Output of a DFT surrogate (not calculations).

Pa-3 PdAs2(110) on R-3m Sb2Te3(0001); ML-r2SCAN+rVV10 with HSE06 band edges (remark: this method failed a lab check); n-SBH -0.10 eV